According to ML-DFT (r2SCAN), tetragonal Y₂CoGe₂ (P4/mbm, tetragonal) has a R(650 nm) of 46.0 %.
According to ML-DFT (r2SCAN), orthorhombic YPtZn (Pnma, orthorhombic) has a R(650 nm) of 57.4 %.
According to ML-DFT (r2SCAN), orthorhombic Sr₈Ag₂Al (Pmmn, orthorhombic) has a R(650 nm) of 63.4 %.
According to ML-DFT (r2SCAN), orthorhombic Ba₄InScO (Cmcm, orthorhombic) has a R(650 nm) of 47.4 %.
According to ML-DFT (r2SCAN), orthorhombic TiSi₂Ni₃Ag₂ (Pnma, orthorhombic) has a R(650 nm) of 55.2 %.
According to ML-DFT (r2SCAN), tetragonal ScCuN₃ (I4mm, tetragonal) has a R(650 nm) of 47.9 %.
According to ML-DFT (r2SCAN), hexagonal HfErGe (P6₃/mmc, hexagonal) has a R(650 nm) of 47.5 %.
According to ML-DFT (r2SCAN), tetragonal Ba₂PdZn₃Ge₄ (P4̄m2, tetragonal) has a R(650 nm) of 48.4 %.
At the ML-DFT (r2SCAN) level, hexagonal Al₃Pt₂Ga₃ (P6̄2m, hexagonal) shows a R(650 nm) of 71.5 %.
At the ML-DFT (r2SCAN) level, orthorhombic HfPd₂Cu (Pmmn, orthorhombic) shows a R(650 nm) of 48.8 %.
According to ML-DFT (r2SCAN), tetragonal Sr₂Pd₃AuAl₄ (P4̄m2, tetragonal) has a R(650 nm) of 74.0 %.
According to ML-DFT (r2SCAN), orthorhombic Mn₁₁Nb₄B₂₀ (Immm, orthorhombic) has a R(650 nm) of 54.5 %.